Formula, Space group, System, Method, Surface energy [J/m^2]
tetragonal GaAg2Lu2(101) surface, P4/mbm, -, ML-r2SCAN, 1.24
orthorhombic BiCs(100) surface, P212121, -, ML-r2SCAN+rVV10, 0.22
Ba2Sr3B7, P-62m, (10-11) surface, ML-r2SCAN, 0.49
monoclinic Y3SiS2(100) surface, C2/c, -, ML-r2SCAN+rVV10, 0.94
KZr2S4, P6422, (11-24) surface, ML-r2SCAN, 0.44
tetragonal LuSi4Ge8(111) surface, I4/mmm, -, ML-r2SCAN, 0.83
monoclinic SnHgAg2Te2S2(110) surface, Pc, -, ML-r2SCAN+rVV10, 0.34
hexagonal BiSm2Sb(10-10) surface, P63/mmc, -, ML-PBEsol, 0.83
tetragonal Al3BaGe(110) surface, I4mm, -, ML-r2SCAN, 0.73
rhombohedral B3GaO6(12-32) surface, R-3, -, ML-r2SCAN, 0.68
monoclinic At7Se12(110) surface, C2/m, -, ML-r2SCAN+rVV10, 0.20
tetragonal AlScCa(100) surface, P4/mmm, -, ML-r2SCAN, 0.97